Estimated by a model fitted to DFT

- cubic V3Si(100) on top of cubic GeTe(100): estimated r2SCAN+rVV10 (remark: this method failed a lab check: work of separation) separation work 2.7 J m-2
- Pt(001) deposited on MoB2(01−12): estimated r2SCAN+rVV10 (remark: this method has passed no lab check, and failed one on pairs that react) ideal work of separation (W_sep) 4.5 J m-2
- P42/n Zr3Si(100) on Pm-3m PdCu3(110): estimated r2SCAN+rVV10 separation work 4 J m-2
- P21/c Pd7Se2(001) on I41/amd TiO2(112): estimated r2SCAN+rVV10 (remark: this method failed a lab check: work of separation) separation work 0.8 J m-2